The (10$\bar{1}$) facet of Al1 Co1 O1 Sn1 Ti5 (space group Pmn2$_1$) was studied in ML-r2SCAN, where its surface energy γ equals 1.78 J/m2.
PbTa in contact with ZrO$_2$ was studied in ML-r2SCAN (remark: a learned potential made the glass; this method failed a lab check), where its effective gate work function φ$_m$,eff equals 4.22 eV.
Within ML-r2SCAN+rVV10, Ga and Te on each other's sites in Ga3Te2Al (space group P-3m1) (charge: 0) is found to have a swap energy ΔE$_{swap}$ for two nearby atoms of 1.05 eV.
Within ML-r2SCAN, Te and W on each other's sites in Cu3WTe4 (space group P-43m) (charge: 0) is found to have a swap energy ΔE$_{swap}$ for two nearby atoms of 3.58 eV.
The (20$\bar{1}$) facet of Cs1 Ru1 S2 (space group C2/m) (from the bulk band edges) was studied in ML-r2SCAN+rVV10, where its ionisation energy equals 3.50 eV.
Within ML-r2SCAN, glassy Nb$_2$O$_5$–SiO$_2$–TiO$_2$ (61.3 mol% Nb$_2$O$_5$, 21 mol% SiO$_2$, 17.7 mol% TiO$_2$) (remark: a learned potential made the glass) is found to have a static dielectric constant of 20.0.
N3 Nd2 Sc1 (space group C2/m) (temperature: 300) was studied in ML-r2SCAN, where its isotopically pure average lattice thermal conductivity at 300 K (r2SCAN, BTE) equals 4.1 W/m·K.
Cu1 Ni4 Sb1 Y2 (space group R3m) was studied in ML-r2SCAN (remark: without LO-TO splitting), where its maximum zone-center phonon frequency (no LO-TO splitting) equals 260 cm^-1.
Within ML-r2SCAN+rVV10 with HSE06 band edges, ScAs(100) deposited on NaErS$_2$(10$\bar{1}$4) (remark: this method failed a lab check; 4f levels left out) is found to have an electron injection barrier of 1.11 eV.
Ca2NiAg (space group Cmcm) was studied in ML-r2SCAN, where its E$_{form}$ equals -0.13 eV atom⁻¹.
Within ML-r2SCAN+rVV10 with HSE06 band edges, cubic LaAlO$_3$(100) covered by SnO(001) is found to have a valence band offset E$_v$(film) − E$_v$(substrate) of 3.02 eV.
Within an ML model of the study of adsorption in HSE06 (starting from r2SCAN+rVV10's structures), the (11-20) surface of RbTaBr6 (space group R-3) is found to have a ΔE$_{ads}$(CO) at the HSE06 level of -0.08 eV.
Gd1 Ni1 O3 (space group R$\bar{3}$c) was studied in ML-r2SCAN+U, where its incompressibility equals 189 GPa.
The (010) facet of Mg4 N4 Zr1 (space group P2/m) was studied in ML-r2SCAN+rVV10, where its ionisation energy equals 4.01 eV.
Within ML-r2SCAN+rVV10, Ni(111) on WB(110) (α-MoB structure) (remark: this method failed a lab check) is found to have an interface separation energy of 4.30 J/m2.
Ho2 Ta1 Zn3 (space group R$\bar{3}$m) was studied in ML-r2SCAN, where its incompressibility equals 94 GPa.